## C3H9Br2N (P21/c)
ML-r²SCAN+rVV10 results
electron effective mass m*: 1.61 m0